Formula, Symmetry, Case, Functional, Remark, Result
triclinic Ac5N11UW2, "P1, #1", -, ML-r2SCAN, -, total (electronic + ionic) dielectric constant 27
tetragonal Cu15MnSb32Sr16, "I-42m, #121", -, ML-PBEsol, -, estimated electronic band gap 0.0 eV
2L-ThSe3, -, -, ML-r²SCAN+rVV10, this method failed a lab check, work of separation 0.28 J m-2
amorphous (ZrO2)0.451(SiO2)0.393(Al2O3)0.156, -, -, ML-r²SCAN with HSE06's shift, a learned potential made the glass; this method failed a lab check, estimated Tauc gap energy E_T 5.5 eV
LuMg(100) on cubic C(111), -, -, ML-r²SCAN+rVV10 with HSE06 band edges, this method failed a lab check, Schottky barrier Φ_n 4.1 eV
orthorhombic Al2Ba3Pd (101), "Pnma, #62", -, ML-r2SCAN, -, surface energy per unit area 0.4 J m-2
tetragonal Cs2Cu2MnS4, "P4_2/mcm, #132", -, ML-r2SCAN, -, ΔH_f -0.9 eV per atom
orthorhombic Al2Mo3O12, -, H on the O site, ML-HSE06, further charges may be stable, (+/0) CTL above the VBM 3.8 eV
cubic HgO6Ra2Sb, "Fm-3m, #225", -, "ML-r²SCAN+rVV10, from the Fermi surface", -, average plasma frequency ω_p 2.7 eV
a-MgSiO3–monolayer MoS2 interface, -, -, ML-r²SCAN with hybrid band edges, a learned potential made the glass; this method failed a lab check, ΔE_c (insulator minus the semiconductor) 3.0 eV
SrLa2Sc3Al3Ni5, P-3m1, -, ML-r2SCAN, -, bulk elastic modulus 62 GPa
monoclinic Mn3MoSi4Y2, "P2_1, #4", -, ML-r2SCAN, -, bulk elastic modulus 110 GPa
orthorhombic Ba9Cu6NiPd3 (100), "F222, #22", -, an ML model of the study of adsorption in HSE06+D4 (starting from r²SCAN's structures), -, adsorption energy ΔE_H calculated with HSE06+D4 -0.7 eV
cubic Cd2O8Zr3 (210), "P4_332, #212", from the bulk band edges, ML-HSE06, -, ionization potential (IP) 7.6 eV
film of VFeSb(100) on SrCaSi(001), -, -, ML-r²SCAN+rVV10, this method failed a lab check, work of separation 1.8 J m-2
Li2Ag4Te3, P21/c, (001) surface, ML-r²SCAN+rVV10, -, surface energy per unit area 0.4 J m-2
Si3Ir on amorphous HfO2, -, -, ML-r2SCAN, a learned potential made the glass; this method failed a lab check, EWF 3.7 eV
amorphous Al67Sb33 oxide, -, -, an ML model of a learned potential, -, mass density (ρ) 3.7 g/cm³
amorphous (ZnO)0.532(GeO2)0.277(WO3)0.128(Ga2O3)0.064, -, -, ML-r2SCAN, a learned potential made the glass, static dielectric constant 11
WB2 on a Ge(100) substrate, -, -, ML-r²SCAN with HSE06 band edges, this method failed a lab check, Schottky barrier Φ_n 0.6 eV
Ba solute in Ti at 600 K, -, -, ML-r2SCAN, -, Gibbs free energy of grain boundary segregation -0.6 eV
NiB on a F-terminated diamond(110) substrate, -, -, ML-r²SCAN with HSE06 band edges, this method failed a lab check, Schottky barrier Φ_n 1.1 eV
a-LaScO3–4H-SiC interface, -, -, ML-r²SCAN with hybrid band edges, a learned potential made the glass; this method failed a lab check, ΔE_c (insulator minus the semiconductor) 0.3 eV
rhombohedral Hg3KMn4O12, "R32, #155", -, ML-r2SCAN, -, estimated electronic band gap 0.0 eV